delta-SrSiO3, point defect Al_{Si}
functional: ML-HSE06
remark: further charges may be stable
ε(0/-1) − E_v: 1.05 eV

Al3HgY3 (C2/m)
functional: ML-r²SCAN
ω_p: 2.33 eV

WFeBiO6 (Pna21)
functional: ML-r²SCAN+U and HSE06
low-frequency dielectric constant: 47.5

CaBa2O3 (C2/c), point defect v_{O}
functional: ML-HSE06
remark: further charges may be stable
ε(+1/0) − E_v: 3.59 eV

Sr3NaK2P3 (Pnma)
functional: ML-r²SCAN
remark: without LO-TO splitting
maximum zone-center phonon frequency (no LO-TO splitting): 262 cm⁻¹

RhBiO3 (R-3)
functional: ML-r²SCAN
clamped-ion permittivity ε_∞ computed with the r2SCAN functional: 7.64

molybdenum in palladium at 850 K
functional: ML-r²SCAN
Gibbs free energy of grain boundary segregation: -0.16 eV

OsClO2F4 (P-3m1)
functional: ML-r²SCAN+rVV10
predicted electronic band gap: 1.14 eV

TiMgCa (P21/c)
functional: ML-r²SCAN
ω_p: 1.81 eV

Sc2Cu3Ge3Pd5Pt18 (Pm)
functional: ML-r²SCAN
ΔE_f: -0.45 eV per atom

AlPO4(10-10)/MgO(100)
functional: ML-r²SCAN+rVV10
remark: this method failed a lab check
work of separation: 0.65 J/m^2

Pd2SnCu6Y6 (Cmmm)
functional: ML-r²SCAN
ω_p: 3.23 eV

TlNi6Pr12 (Aem2)
functional: ML-r²SCAN
ω_p: 1.73 eV

Sn(101)–1L SnSe interface
functional: ML-r²SCAN+rVV10 with HSE06 band edges
remark: this method failed a lab check
φ_Bn: 0.74 eV

TiO2(101) (I41/amd) with a MoSe2(0001) overlayer, lattice match 2
functional: ML-r²SCAN+rVV10 with HSE06 band edges
valence band discontinuity ΔE_v (positive if higher in MoSe2): 2.95 eV

glassy 80.2SiO2-7.9P2O5-5.1B2O3-6.8TiO2 (mol%)
functional: ML-r²SCAN
remark: a learned potential made the glass
static dielectric constant: 4.19

CoZrSi (Pnma), (101)-oriented surface
functional: ML-LDA
WF: 3.67 eV

Bi(0001) on Sr-ended SrZrO3(101) (orthorhombic perovskite structure)
functional: ML-r²SCAN+rVV10 with HSE06 band edges
φ_Bn: 2.92 eV

glassy Ge71S29
functional: ML-HSE06
remark: a learned potential made the glass
predicted gap without tail states: 1.59 eV

NiFeW2 (P4/mmm)
functional: ML-r²SCAN
ΔE_f: 0.13 eV per atom

CuZn(110) on SnO(001) (litharge structure)
functional: ML-r²SCAN+rVV10 with HSE06 band edges
φ_Bn: -0.26 eV

V2AlC/AlGaN2(0001)
functional: ML-r²SCAN with HSE06 band edges
remark: this method failed a lab check
φ_Bn: 1.35 eV

Al2AgLiS4 (Pc), Al vacancy (v_{Al}) diffusion, ion charge: 1, path: the easiest
functional: ML-r²SCAN on a learned potential's paths
E_mig: 1.16 eV

In0.8125Al0.1875As0.1875Sb0.8125/In0.25Al0.75As on InAs(001)
functional: ML-HSE06 with spin–orbit coupling
remark: this method failed a lab check
conduction band discontinuity ΔE_c (positive if higher in In0.25Al0.75As): 0.16 eV